Machine-learning estimates, not calculations

According to ML-r2SCAN+rVV10, P4/mmm FePd(101)/Fm-3m PtSn2(111) has a work of interfacial separation of 2.15 J/m^2.
According to ML-r2SCAN+rVV10, P6422 TaSi2(10-11) on R-3c Cr2O3(01-12) (remark: this method failed a lab check: work of separation) has a work of interfacial separation of 2.15 J/m^2.
At the ML-r2SCAN+rVV10 level, Ag(111) on Ti-ended Ti2GaC(0001) (211 MAX structure) (remark: this method has passed no lab check, and failed one on pairs that react) shows a work of separation (WoS) of 3.32 J/m^2.
At the ML-r2SCAN+rVV10 level, Pnma TlAgTe(001) on Fm-3m SrCl2(111) shows a work of interfacial separation of 0.22 J/m^2.
According to ML-r2SCAN+rVV10, R-3 Ba2BiSbO6(10-14) on Fddd InOF(101) has a work of interfacial separation of 1.58 J/m^2.
According to ML-r2SCAN+rVV10, P6/mmm AlB2(10-11) on P6/mmm TaB2(10-11) has a work of interfacial separation of 3.7 J/m^2.
At the ML-r2SCAN+rVV10 level, P63/mcm Hf5Ge3(0001) on P63/mmc Nb4AlC3(0001) shows a work of interfacial separation of 4.09 J/m^2.
According to ML-r2SCAN+rVV10, Fm-3m Ag(111)/Pmmn Ag3Sn(100) has a work of interfacial separation of 2.13 J/m^2.
According to ML-r2SCAN+rVV10, Im-3m Li(100)/Im-3m W(110) has a work of interfacial separation of 2.38 J/m^2.
At the ML-r2SCAN+rVV10 level, Fm-3m Al(110)/R-3m Ba3As2O8(01-12) (remark: this method failed a lab check: work of separation) shows a work of interfacial separation of 0.92 J/m^2.
At the ML-r2SCAN+rVV10 level, P4/mmm CuAu(110)/I222 Ag2BaSnS4(100) (remark: this method failed a lab check: work of separation) shows a work of interfacial separation of 1.15 J/m^2.
According to ML-r2SCAN+rVV10, Pm-3m YbIn(110)/Ibam Ti6Ge5(110) has a work of interfacial separation of 2.27 J/m^2.